compound  space group  method  T$_{D}$ derived from the average phonon frequency [K]
La$_{2}$HfO$_{5}$  Pnma  ML-DFT-r2SCAN  562